# A fitted model's guesses for real and hypothetical materials (not simulated directly)

Ba₂CuO₆W (C2/m, monoclinic) by ML-r2SCAN+U => E_form -2.51 eV atom⁻¹
SeTe₅Y₆ (C2/m, monoclinic) by ML-DFT-r2SCAN => shear modulus 30.7 GPa
AcCoO₆Ru (P312, trigonal), (101̄1)-oriented surface by ML-DFT-r2SCAN => r2SCAN E_ad(CH₃) -0.26 eV
F4̄3m ZnTe(110)/R3̄ ZnPdF₆(112̄0) heterojunction by ML-r2SCAN+rVV10 with HSE06 band edges => valence band offset of ZnTe with respect to ZnPdF₆ 3.20 eV
a-Si₂₈.₈Ca₈.₆O₅₅N₇.₅ by ML-r2SCAN+rVV10 (remark: a learned potential made the glass) => density ρ 2.59 g/cm³
In₂IrLa₆Rh (R3̄, rhombohedral) by ML-DFT-HSE06 => predicted bandgap energy 0.00 eV
BiRhS (P2₁3, cubic), As_S center, Δμ at the growth limit of lowest defect ΔH_f by ML-r2SCAN with HSE06 band edges (remark: further charges may be stable) => energy of defect formation with the Fermi level at the gap centre 0.76 eV
GeSi₃ (P3̄m1, trigonal), (0001)-oriented surface, from the bulk band edges by ML-DFT-r2SCAN => ionisation energy 4.83 eV